Task: estimate the ML-DD-RSH-CAM result for a magnesium atom occupying an aluminum lattice site (Mg(Al)) in VAlO4 (space group I-4) (remark: further charges may be stable).
Answer: transition level ε(0/-1) measured from the VBM 3.13 eV

Task: estimate the ML-r²SCAN result for V4BO8P (space group F-43m).
Answer: hole mass 12.9 m_0